These calculated values have been blurred a little, so none is exact.

Applied to migration of the K interstitial in zincblende gallium antimonide (1+ charge state), approximate DFT (r2SCAN) gives the migration energy (Em) for three-dimensional transport as about 1.22 eV.
In the case of a complex of Ca on the Zr site and Y on the Zr site in monoclinic zirconium dioxide, the metastable (2-/3-) thermodynamic transition level below the conduction band edge from approximate hybrid DFT (HSE06) is about 4.49 eV.
Based on approximate HSE06 with spin–orbit coupling, the VBO (AlAs − Al₀.₆₈₇₅Ga₀.₃₁₂₅As) for the AlAs/AlₓGa₁₋ₓAs (x = 0.6875) interface on a (001) GaAs substrate is estimated at about -0.35 eV.
This section concerns I-doped Ag at 850 K, whose segregation energy at the most favorable site in approximate DFT (r2SCAN) is -0.97 eV.
The metastable (+/0) thermodynamic transition level below the conduction band edge obtained with approximate hybrid DFT (HSE06) for a complex of a Si-on-N antisite defect and interstitial H in β-silicon nitride is 4.1 eV.
The approximate hybrid DFT (HSE06) metastable (+/0) thermodynamic transition level below the conduction band edge for a complex of a vacancy on the Ga sublattice and interstitial H in beta-gallium(III) oxide (remark: the host may rearrange around v_Ga–H_i(+1); v_Ga–H_i can rearrange into a lower defect) is about 2.14 eV.
What does approximate hybrid DFT (HSE06) give for the metastable (5+/4+) thermodynamic transition level above the valence band edge of a complex of S on the O site and interstitial Cu in m-hafnia (remark: a level of S_O–Cu_i may be missing)? about 1.13 eV.
Density functional theory with approximate hybrid DFT (HSE06) puts the (2+/+) thermodynamic transition level above the valence band edge for a complex of F on the O site and a vacancy on the O sublattice in bixbyite indium(III) oxide at 2.1 eV.
Entry for a complex of Be on the Si site and interstitial O in 4H-silicon carbide (P6₃mc, hexagonal) (remark: Be_Si–O_i can rearrange into a lower defect; at or just beyond a band edge in HSE06): approximate hybrid DFT (HSE06) (+/0) thermodynamic transition level below the conduction band edge = about 2.93 eV.
The E_bind for neutral defects (energy cost of separating the pair) for a complex of Zn on the Ga site and interstitial Be in alpha-gallium(III) nitride, according to approximate hybrid DFT (HSE06), is 4.69 eV.
Applied to Ni on CdTe(110) (remark: this method failed a lab check: a barrier's change between two contacts on one III–V crystal; this method failed a lab check: a barrier's change between two nitrides or other such compounds on Si or Ge), approximate r2SCAN with HSE06 band edges gives the Ec − EF at the interface as -0.17 eV.
For reference, the approximate HSE06 with spin–orbit coupling VBO (Si₀.₇₅Ge₀.₂₅ − Si₀.₄₆₈₇₅Ge₀.₅₃₁₂₅) for the Si₁₋ₓGeₓ (x = 0.25)/Si₁₋ₓGeₓ (x = 0.53125) interface on a (001) Si₀.₇₅Ge₀.₂₅ substrate is -0.18 eV.
